Neural-network predictions for possibly hypothetical materials (not simulated directly)

Q: What does ML-r²SCAN on a learned potential's paths give for vacancy-mediated La self-diffusion in LaGdO3 (lanthanum gadolinium oxide) (space group Pnma) (ion charge: 3, path: the easiest)?
A: The migration barrier is 3.00 eV.

Q: What does ML-r²SCAN give for In2NaK5NHSe5 (space group P1)?
A: The shear modulus is 9.0 GPa.